Rough figures, taken from calculations and perturbed at random.

For interstitial germanium (Ge_i) diffusion in ordered crystalline IGZO (P2/m, q=+4) (remark: In r2SCAN a form with the displaced host atom further from the guest, or the host further rearranged, lies up to 0.9 eV below the lowest compact form), the E_mig along [0 1 0] at the approximate r2SCAN meta-GGA level of theory is 1.29 eV.
For interstitial boron (B_i) diffusion in monoclinic hafnium oxide (P21/c, q=+3), we find the approximate r2SCAN meta-GGA E_mig along [0 0 1] to be 0.15 eV.
Note on interstitial chlorine (Cl_i) diffusion in zincblende zinc sulfide (F-43m, q=-1): 3D migration barrier with approximate HSE06 hybrid DFT is about 0.7 eV.
Approximate r2SCAN meta-GGA predicts the E_mig along [0 1 0] for Ag migration by the interstitial mechanism in YF3 (Pnma, orthorhombic, charge +1) to be about 0.54 eV.
Within approximate r2SCAN meta-GGA, the migration energy barrier E_m parallel to the (0 0 1) plane for diffusion of gallium-site tin via gallium vacancies in gallium nitride (q=-2) comes to 2.2 eV.
Property: 3D migration barrier; system: interstitial nitrogen (N_i) diffusion in zinc oxide (q=+1, unpaired electrons: 2); approximate r2SCAN meta-GGA value: 2.40 eV.
The approximate HSE06 hybrid DFT prediction for the E_mig along [0 1 0] of Sb migration by the interstitial mechanism in YF3 (Pnma, orthorhombic, charge +3) is 0.82 eV.
Method: approximate r2SCAN meta-GGA; property: 3D migration barrier; structure: diffusion of cobalt-site platinum via cobalt vacancies in hcp cobalt (P63/mmc); value: 0.82 eV.
For interstitial tin (Sn_i) diffusion in zincblende boron arsenide (F-43m, q=0), approximate HSE06 hybrid DFT gives the 3D migration barrier as about 3.1 eV.
What does approximate r2SCAN meta-GGA give for the 3D migration barrier of interstitial arsenic (As_i) diffusion in tetragonal strontium titanate (I4/mcm, q=+3) (remark: At the highest saddle the closed shell isn't the lowest electronic state)? 1.92 eV.
In approximate r2SCAN meta-GGA, the 3D migration barrier associated with Re migration by the vacancy mechanism in Ni (Fm-3m, fcc, on Ni's site, paired with a vacancy of Ni) is about 1.61 eV.
Within the approximate r2SCAN meta-GGA approximation, the E_mig along [0 0 1] for interstitial germanium (Ge_i) diffusion in β-gallium oxide (C2/m, q=+4) (remark: In r2SCAN a form with the displaced host atom further from the guest, or the host further rearranged, lies up to 0.1 eV below the lowest compact form) takes the value 1.15 eV.
In the case of diffusion of oxygen-site nitrogen via oxygen vacancies in zinc oxide (q=+1), the migration energy barrier E_m parallel to the (0 0 1) plane from approximate HSE06 hybrid DFT is 1.49 eV.
Note that the approximate r2SCAN meta-GGA E_mig along [1 0 1] for interstitial titanium (Ti_i) diffusion in monoclinic hafnium oxide (P21/c, q=+2) (remark: If the spin changes on the way, to 2 unpaired electrons, the barrier in r2SCAN could be as low as 2.66 eV; If the spin changes on the way, to 2 unpaired electrons, the barrier in HSE06 could be as low as 2.61 eV) is 2.5 eV.
Property: 3D migration barrier; system: interstitial palladium (Pd_i) diffusion in magnesium oxide (q=+2); approximate HSE06 hybrid DFT value: 1.58 eV.
